Estimates, from a fitted model

For each compound: ML-estimated energy gap [eV]; ML-estimated static permittivity
Cs2Se4W (#62): 2.03 8
O7Se2Sm2: 4.55 13
Bi3NaS5: 0.92 77
MoO8Sr6: 1.65 13
AgBiMn2S6: 0.90 23
CdGaRhO4: 2.15 11
FeLa2O6W: 0.51 23
Ca1.84Sr0.16LaTaO6: 4.72 28
Br3SbSe2Sn2: 1.73 34
Ga3NaSb2Se2: 1.19 15
GaSb0.94Bi0.06 (F-43m): 0.53 16
Ba2InLaSe5: 2.31 16
Eu0.97Cr0.03CoO3 (#185): 1.45 18
TlMgN0.8P0.2: 0.77 21
Cl4NiSe: 2.41 5.3
Tl3B0.95Al0.05S3: 1.81 22